Estimated by a model fitted to DFT

compound & space group & case & theory & remark & result \\
\hline
4H-carborundum & P6$_{3}$mc, no. 186 & Te replacing C adjacent to O replacing C & ML-hybrid DFT (HSE06) & shallow levels aren't counted & transition level above valence band (+2/0) 2.45 eV \\
GaN & P63mc & Sn migration by the interstitial mechanism, wurtzite, charge 0 & surrogate hybrid DFT (HSE06) & - & migration barrier 1.45 eV \\
theta-aluminium oxide & - & interstitial Mn adjacent to interstitial Cr & ML-estimated hybrid DFT (HSE06) & shallow levels aren't counted & transition level above valence band (+3/+2) 2.18 eV \\
alpha-quartz SiO2 & P3221 & Mg on Si's site next to interstitial O & estimated hybrid DFT (HSE06) & - & binding energy (positive if they attract) (between neutral defects) 2.5 eV \\